According to ML-r2SCAN+rVV10, TaN(100) (Fm-3m) deposited on WN(0001) (P-6m2) has a shortest interatomic distance across the interface of 2.3 angstrom.
At the ML-r2SCAN+U level, tetragonal Br2CsI2KV (I4/mmm, no. 139) shows an energy difference from the first conduction band to the next with the same spin of 0.0 eV.
At the ML-r2SCAN level, orthorhombic GeO5Y2 (Pnma, no. 62) shows a bulk modulus of elasticity of 156 GPa.
According to ML-r2SCAN, tetragonal Au3Ba2Ga4Pt (P-4m2, no. 115) has an ε′(633 nm) of -11.
At the ML-r2SCAN level, orthorhombic H6Li3Mo (Cmc21, no. 36) shows a c-axis electron effective mass of 0.9 m₀.
According to ML-r2SCAN, trigonal IrLiO6Zn (P-31c, no. 163) (at 300 kelvin) has a κ_L,c of 2.9 W/m·K.
According to ML-r2SCAN, rhombohedral C2CuLi2O6 (R-3, no. 148) has an electron DOS effective mass of 13 m₀.
According to ML-r2SCAN, orthorhombic AlBa2Ge2 (Ibam, no. 72) has a lowest plasma frequency ω_p of 1.5 eV.